Estimates, from a fitted model

# ML-estimated highest optical mode frequency [cm⁻¹]; ML-estimated formation enthalpy [eV/atom]; ML-estimated Debye temperature θ_D [K]; ML-estimated polycrystalline bulk modulus [GPa]; ML-estimated thermal conductivity [W/(m K)]
Ho9Lu3Sb2O21, 710 -3.50 370 136 1.8
Sn$_{3.6}$Si$_{0.4}$P$_{2.65}$, 363 -0.14 250 49.2 7.2
Cd$_{0.96}$Fe$_{0.04}$O, 361 -1.33 340 149 5.7
CaRu$_{2}$O$_{6}$, 652 -1.56 380 98 7.6
NaGaS$_{2}$, 386 -1.18 270 36.0 3.5
monoclinic CuP$_{2}$I (P2$_{1}$/c, no. 14), 438 -0.20 240 39.3 2.1
Sn$_{6}$C$_{3}$S$_{3}$N$_{11}$, 2166 0.04 260 47.6 4.7
K$_{1.7}$Hf$_{1.3}$O$_{4}$, 720 -3.01 380 100 3.4
hexagonal Rb$_{2}$ReH$_{9}$ (P$\bar{6}$2m, no. 189), 2010 -0.24 200 14.8 1.6
Bi2Se1.02Te1.98, 150 -0.21 170 38.8 1.0
Cs$_{2}$CeLiCl$_{6}$, 285 -2.49 180 21.4 0.70
Nd$_{4}$TeIn$_{2}$O$_{8}$, 595 -2.97 340 117 2.6
LiSeCSb, 1154 -0.11 190 26.5 3.3
LuLa$_{3}$(NO$_{3}$)$_{4}$, 1240 -2.05 310 70 1.6
Cr2Pb2O5, 650 -1.81 310 112 2.2
I41/a SiGeO4, 1039 -2.53 480 60 11
monoclinic CuS$_{2}$Cl (P2$_{1}$/c, no. 14), 435 -0.34 230 28.7 1.8
NdTb$_{3}$(BO$_{3}$)$_{4}$, 1284 -3.40 480 154 2.5
Rb$_{3}$Ta$_{2}$F$_{13}$, 692 -3.39 170 17.1 1.0
NaK$_{2}$Cr$_{0.02}$Ga$_{0.98}$F$_{6}$, 548 -3.10 400 48.7 2.6
La$_{0.05}$Tb$_{0.95}$BN$_{2}$, 1584 -1.49 460 155 3.9
Sr2FeSO5, 987 -2.40 370 82 2.4
Ba$_{0.18}$Ca$_{0.82}$MoO$_{4}$, 896 -2.67 370 72 3.3
Sn2ZnSe2S, 268 -0.57 210 36.6 0.71